Estimates, from a fitted model

It is well established that the ML-estimated electron effective mass of Cd1.127Mn0.023In1.7Sn0.15O4 is 0.266 m₀.

AlSe features an ML-estimated electron effective mass of 0.481 m₀.